Machine-learning estimates, not calculations

Calculations on a substitutional Cu impurity at the Hf site adjacent to the O vacancy in polar orthorhombic hafnium(IV) oxide (Pca2_1) with ML-predicted hybrid DFT (HSE06) yield an E_bind for (Cu_{Hf}–V_{O})′′′′′ formed from Cu_{Hf}′′′ + V_{O}′′ (> 0 is attractive) of 0.4 eV.